Estimated by a model fitted to DFT

At the ML-r2SCAN+rVV10 level, Ce (001)/N-terminated Ta$_2$N (−12−11) (ε-Fe2N type) (remark: this method has passed no lab check, and failed one on pairs that react) shows an ideal work of separation (W$_{sep}$) of 2.98 J/m^2.

At the ML-r2SCAN+rVV10 level, SrSe (100) with a Rh (111) overlayer (remark: this method failed a lab check: work of separation) shows a separation work of 1.42 J/m^2.

At the ML-r2SCAN+rVV10 level, c-BN (110) with a NbGa$_3$ (101) overlayer (remark: this method failed a lab check: work of separation) shows a separation work of 1.53 J/m^2.

At the ML-r2SCAN+rVV10 level, Fd-3m MgAl2O4(110) on R3m BaTiO3(11-20) shows a separation work of 2.65 J/m^2.

At the ML-r2SCAN+rVV10 level, CuFeO$_2$ (01-12) with a Mo (100) overlayer (remark: this method failed a lab check: work of separation) shows a separation work of 2.51 J/m^2.

According to ML-r2SCAN+rVV10, Ia-3 Sc2O3(110) on F-43m NdPdBi(110) has a separation work of 1.36 J/m^2.

According to ML-r2SCAN+rVV10, WSi$_2$ (001) with a CoSi (111) overlayer has a separation work of 4.44 J/m^2.

According to ML-r2SCAN+rVV10, I41/amd HfSiO4(110) on Cmc21 Al4CO4(010) has a separation work of 1.39 J/m^2.

At the ML-r2SCAN+rVV10 level, hexagonal Si$_3$N$_4$ (10-10) with a Sr$_3$As$_4$ (010) overlayer shows a separation work of 1.81 J/m^2.

At the ML-r2SCAN+rVV10 level, Zn (0001)/HfO$_2$ (101) (tetragonal zirconia structure) (remark: this method failed a lab check: a work of adhesion's change between two substrates) shows an ideal work of separation (W$_{sep}$) of 0.48 J/m^2.

At the ML-r2SCAN+rVV10 level, LaAsTe (100) with a K$_3$Bi (0001) overlayer shows a separation work of 1.09 J/m^2.

According to ML-r2SCAN+rVV10, Ti (0001)/SiO$_2$ (110) (rutile structure) (remark: this method failed a lab check: a work of adhesion's change between two substrates) has an ideal work of separation (W$_{sep}$) of 2.5 J/m^2.

According to ML-r2SCAN+rVV10, P63/mmc Be(10-10) on I4/mmm MoSi2(101) has a separation work of 2.83 J/m^2.

According to ML-r2SCAN+rVV10, PtO$_2$ (110) with a BaGeF$_6$ (11-20) overlayer has a separation work of 0.93 J/m^2.

At the ML-r2SCAN+rVV10 level, Na$_3$P (10-10) with an AlPO$_4$ (0001) overlayer shows a separation work of 1.99 J/m^2.

According to ML-r2SCAN+rVV10, Sr$_3$P$_2$O$_8$ (01-15) with a CoPt (001) overlayer (remark: this method failed a lab check: work of separation) has a separation work of 1.13 J/m^2.

At the ML-r2SCAN+rVV10 level, TaB (001) with a PtCoO$_2$ (01-12) overlayer shows a separation work of 3.55 J/m^2.